crystal & symmetry & system & theory & remark & result \\
\hline
rhombohedral Sc$_8$U$_3$B$_3$N$_6$ & R$\bar{3}$m, no. 166 & - & ML-r2SCAN & - & bulk modulus 140 GPa \\
orthorhombic CaB$_4$S$_7$ & Pmn2$_1$, no. 31 & Si dopant on a B site (Si$_{B}$), in the growth that favours it most & ML-r²SCAN with HSE06 band edges & further charges may be stable & formation energy with Fermi level in mid gap 1.4 eV \\
Po3As & Cmcm & neutral As vacancy, As-rich & ML-r2SCAN & - & formation energy 0.2 eV \\
orthorhombic Mo$_{16}$Ni$_{31}$Os & Fmm2, no. 42 & - & ML-r2SCAN & - & plasma frequency 2.5 eV \\
KRb₆NaSr₄F₁₆ & C2/m & - & ML-r2SCAN & - & mean electron effective mass 0.6 electron masses \\
cubic Y$_2$RuCu & Fm$\bar{3}$m, no. 225 & - & ML-r2SCAN & - & plasma frequency 5.2 eV \\
orthorhombic YNiAl (100) & Pbcm, no. 57 & - & ML-r2SCAN & - & work function 2.9 eV \\
trigonal ZnBeTe$_2$ & P3m1, no. 156 & Zn diffusion via vacancies, ion charge: 1, path: the easiest & ML-r²SCAN on a learned potential's paths & - & migration barrier 1.1 eV \\
La5FeIn2 & Pbam & (100) surface & ML-r²SCAN+rVV10 & - & surface energy 0.9 J/m² \\
orthorhombic Na$_4$Ag$_2$AsP & Amm2, no. 38 & native P interstitial (P$_{i}$), in the growth that favours it most & ML-r²SCAN with HSE06 band edges & further charges may be stable & formation energy with Fermi level in mid gap 1.8 eV \\
amorphous Sn-Se-Te-As (27 at.% Se, 22 at.% Te and 17 at.% As, balance Sn) & - & - & ML-r2SCAN & a learned potential made the glass & static dielectric constant 32 \\
rhombohedral La$_2$GdAlO$_6$ (10$\bar{1}$4) & R$\bar{3}$, no. 148 & - & ML-r2SCAN & - & ionization potential 5.8 eV \\